1. barium in platinum at 800 K: ML-r²SCAN free energy of grain boundary segregation -1.92 eV
2. strontium cyanamide in No. 166, Sr vacancy migration, ion charge: 2, path: the easiest: ML-HSE06 on a learned potential's paths activation barrier for hopping 1.11 eV
3. Li8TaTi3Ge7As21 in P1, Ga on As's site, in the growth that favours it most: ML-r2SCAN+rVV10 with HSE06 band edges (remark: further charges may be stable) defect formation energy at mid-gap 1.47 eV
4. Cs3La2US6 in C2/m, (10-1) surface: ML-r2SCAN+rVV10 ionization energy 2.04 eV